To the reader: each result here is what a machine-learned model estimates the named functional would give, not a calculation or measurement. Some random noise has been added.

In the surrogate HSE06 description of Br occupying one Ge site with an extra Li atom between lattice sites as its nearest neighbour in Ge, the neutral-pair binding energy is 1.2 eV.
When a pair of adjacent defects in SiGe (F-43m) comprising the Ca-on-Si substitution and one Ni atom in place of a host Si atom is treated with surrogate HSE06, the binding energy (energy released when two neutral defects form a neutral pair) is 1.0 eV.
Based on surrogate HSE06, the interstitial trapping energy (energy before capture minus energy after, neutral charge states throughout) for the H interstitial held at a complex of one vacancy and three C on adjoining lattice sites in Si (Fd-3m) is estimated at about 3.16 eV.
The entry for a dopant-vacancy complex of composition P2As2V in Ge (Fd-3m) (remark: all defects neutral) records the surrogate HSE06 cumulative binding energy as 6.27 eV.
Applied to a defect pair in SiGe with a single Mg atom replacing Ge next to C at a site normally held by Si, surrogate HSE06 gives the binding energy (drop in energy from two distant neutral defects to one neutral pair) as 1.31 eV.
In this work, the binding energy (drop in energy from two distant neutral defects to one neutral pair) for the Sb_Si substitutional defect and substitutional Zn on the Ge site on neighbouring sites in SiGe, ordered as zinc blende (the real alloy is random) at the surrogate HSE06 level is 1.9 eV.
Entry for O substituting for Si adjacent to the Nb_i defect in SiGe: surrogate HSE06 association energy (energy released on pairing, with all species neutral) = 2.4 eV.
Note on the nearest-neighbour configuration of substitutional Al on the Ge site and F on the Ge sublattice in SiGe, ordered as zinc blende (the real alloy is random): binding energy (separated minus paired, all defects neutral) with surrogate HSE06 is 0.97 eV.
Surrogate HSE06 predicts the complex binding energy (sum of the two neutral formation energies minus that of the neutral pair) for the nearest-neighbour pair of the O interstitial and an extra Ag atom between lattice sites in SiGe, ordered as zinc blende (the real alloy is random) to be 0.6 eV.
With the surrogate HSE06 functional, the binding energy (drop in energy from two distant neutral defects to one neutral pair) for Si (Fd-3m) with substitutional Mo on the Si site sitting right next to N at an interstitial site works out to 2.2 eV.
Next is a vacancy whose nearest neighbours include three Sb and one B in germanium, where surrogate HSE06 puts the total binding energy (energy released on assembling the neutral cluster from isolated neutral defects) at about 5.1 eV.
We report the surrogate HSE06 incremental binding energy (separate cluster and interstitial minus the combined complex, all neutral) for a vacant site bordered by three N in substitutional positions in silicon after capturing interstitial Li as 2.2 eV.
The entry for the Mn_Si substitutional defect adjacent to Ba at a site normally held by Si in SiGe (remark: all defects neutral) records the surrogate HSE06 binding energy as about 1.00 eV.
We consider Ag at an interstitial site trapped by the vacancy-centred SnV cluster in silicon (remark: all defects neutral), for which the surrogate HSE06 stepwise interstitial binding energy is 3.7 eV.
Note on a pair of adjacent defects in Ge (Fd-3m) comprising the La-on-Ge substitution and an extra W atom between lattice sites: defect-pair binding energy (all species neutral, positive for attraction) with surrogate HSE06 is 2.2 eV.
Applied to the Cu_Si substitutional defect with the H interstitial as its nearest neighbour in silicon (remark: all defects neutral), surrogate HSE06 gives the binding energy as about 2.3 eV.
Density functional theory with surrogate HSE06 puts the pair binding energy (neutral charge states, negative if unbound) for substitutional Au on the Si site directly beside interstitial Ni in Si at 1.3 eV.
In surrogate HSE06, the binding energy (separated minus paired, all defects neutral) associated with a single S atom replacing Ge and W at a site normally held by Ge in adjacent positions in the germanium lattice is 1.8 eV.
